Q: What does ML-HSE06+SOC give for In0.3125Al0.6875Sb/In0.1875Ga0.8125As0.4375Sb0.5625 on InAs(110) (remark: this method failed a lab check)?
A: The valence band discontinuity ΔE_v (positive if higher in In0.3125Al0.6875Sb) is 0.04 eV.